Estimates for ideal, clean interfaces

With ML-r²SCAN+rVV10, we obtain for Pnna SnWO4(010) on P63mc GaN(11-20) an ideal work of separation of 0.85 J m-2.
With ML-r²SCAN+rVV10, we obtain for a W(110) (Im-3m)/LaYO<sub>3</sub>(100) (Pnma) stack (remark: this method failed a lab check: work of separation) an ideal work of separation of 1.92 J m-2.
Calculations on Pm-3m CoAl(110) on Pnma SrRuO3(010) with ML-r²SCAN+rVV10 yield an ideal work of separation of 2.98 J m-2.
With ML-r²SCAN+rVV10, we obtain for a LaSF(001) (P4/nmm)/Ce<sub>2</sub>N<sub>2</sub>Se(01-11) (P-3m1) stack an ideal work of separation of 0.97 J m-2.